Task: estimate the ML-r2SCAN+rVV10 with HSE06 band edges result for a spinel MgSc2S4 (110)/cubic C (110) junction.
Answer: hole barrier from MgSc2S4 into C -0.17 eV

Q: What does ML-r2SCAN+rVV10 with HSE06 band edges give for a cubic SrF2 (111)/cubic BeSe (110) junction, fit 2?
A: The hole barrier from SrF2 into BeSe is -4.88 eV.